ML estimates (not first-principles results)

We ran ML-r2SCAN on amorphous SiO2/HfO2 with an oxide layer of 75% Te and 25% Sn (remark: a learned potential made the glass; this method failed a lab check; the HfO2 is largely crystalline) and found that its threshold shift is -0.653 V.
We ran ML-r2SCAN on the amorphous SiO<sub>2</sub>/HfO<sub>2</sub> interface modified by an oxide layer of 75 at.% W and 25 at.% In on a cation basis (remark: a learned potential made the glass; this method failed a lab check; the HfO2 is largely crystalline) and found that its threshold shift is -0.209 V.
We ran ML-r2SCAN on the amorphous SiO<sub>2</sub>/HfO<sub>2</sub> interface modified by an oxide layer of 75 at.% Ta and 25 at.% Sr on a cation basis (remark: a learned potential made the glass; this method failed a lab check; the HfO2 is largely crystalline) and found that its threshold shift is -0.440 V.
We ran ML-r2SCAN on the amorphous SiO<sub>2</sub>/HfO<sub>2</sub> interface modified by an oxide layer of 75 at.% W and 25 at.% Mo on a cation basis (remark: a learned potential made the glass; this method failed a lab check; the HfO2 is largely crystalline) and found that its threshold shift is -0.211 V.
We ran ML-r2SCAN on the amorphous SiO<sub>2</sub>/HfO<sub>2</sub> interface modified by an oxide layer of 75 at.% V and 25 at.% U on a cation basis (remark: a learned potential made the glass; this method failed a lab check; the HfO2 is largely crystalline) and found that its threshold shift is -0.241 V.
We ran ML-r2SCAN on the amorphous SiO<sub>2</sub>/HfO<sub>2</sub> interface modified by an oxide layer of 75 at.% Sr and 25 at.% Sc on a cation basis (remark: a learned potential made the glass; this method failed a lab check; the HfO2 is largely crystalline) and found that its threshold shift is -0.958 V.
We ran ML-r2SCAN on the amorphous SiO<sub>2</sub>/HfO<sub>2</sub> interface modified by an oxide layer of 75 at.% W and 25 at.% Ge on a cation basis (remark: a learned potential made the glass; this method failed a lab check; the HfO2 is largely crystalline) and found that its threshold shift is -0.193 V.
When the amorphous SiO<sub>2</sub>/HfO<sub>2</sub> interface modified by an oxide layer of 75 at.% Ba and 25 at.% Mo on a cation basis is calculated with ML-r2SCAN (remark: a learned potential made the glass; this method failed a lab check; the HfO2 is largely crystalline), the threshold shift is -1.148 V.
When the amorphous SiO<sub>2</sub>/HfO<sub>2</sub> interface modified by an oxide layer of 75 at.% Dy and 25 at.% Pm on a cation basis is calculated with ML-r2SCAN (remark: a learned potential made the glass; this method failed a lab check; the HfO2 is largely crystalline), the threshold shift is -0.430 V.
When the amorphous SiO<sub>2</sub>/HfO<sub>2</sub> interface modified by an oxide layer of 75 at.% Zr and 25 at.% Ba on a cation basis is calculated with ML-r2SCAN (remark: a learned potential made the glass; this method failed a lab check; the HfO2 is largely crystalline), the threshold shift is -0.530 V.
We ran ML-r2SCAN on the amorphous SiO<sub>2</sub>/HfO<sub>2</sub> interface modified by an oxide layer of 50 at.% Tc and 50 at.% Y on a cation basis (remark: a learned potential made the glass; this method failed a lab check; the HfO2 is largely crystalline) and found that its threshold shift is -0.296 V.
When the a-SiO<sub>2</sub>/a-HfO<sub>2</sub> interface with Ra–Zr oxide interlayer (cation ratio 50:50, total cation dose 10.9×10¹⁴ cm⁻²) is calculated with ML-r2SCAN (remark: a learned potential made the glass; this method failed a lab check; the HfO2 is largely crystalline), the threshold shift is -0.739 V.